Learned estimates of DFT results

Sc₄Rh₂GaGe (R-3m)
functional: ML-r²SCAN
formation enthalpy with spin-orbit coupling: -0.86 eV per atom

Gd₆Hf₃Cr₃Ga₂Ag₃S₂₄(101) slab (P1), from the bulk band edges
functional: ML-r²SCAN
EA: 4.31 eV

BaVThLa₆ (P312)
functional: ML-r²SCAN
elastic constant C44: 15.6 GPa

strontium oxide (SrO) (Pbcm), Na atom occupying a Sr lattice site (Na(Sr))
functional: ML-r2SCAN+rVV10, against HSE06's band edges
depth of the defect's deepest level from the nearer band edge: 0.86 eV